KCsZn2P2 in P-3m1 / ML-r²SCAN / hole mass: 0.46 m_0
Bi4Mo4O11 in I41/acd / ML-r²SCAN+U / hole mass: 2.74 m_0
Cs4I3Cl in Cmmm / ML-r²SCAN+rVV10 / hole mass: 3.5 m_0
Rb2HgF5 in C2/c / ML-r²SCAN / hole mass: 6.0 m_0
LiMnSb in Fdd2 / ML-r²SCAN / hole mass: 0.73 m_0
Mg3Co2H12 in P-4m2 / ML-r²SCAN / hole mass: 13.5 m_0
BaSrCaWO6 in P-1 / ML-r²SCAN / hole mass: 4.7 m_0
CsAgHfSe2S in Pnma / ML-r²SCAN+rVV10 / hole mass: 0.69 m_0
Cs2Mg3Cl8 in P-1 / ML-r²SCAN+rVV10 / hole mass: 6.9 m_0
H20C21S4N3O8 in P-1 / ML-r²SCAN+rVV10 / hole mass: 8.6 m_0
NaCrAs2S7 in P2_1/c / ML-r²SCAN / hole mass: 4.1 m_0
Li3TaSe2S2 in Cmm2 / ML-r²SCAN+rVV10 / hole mass: 1.53 m_0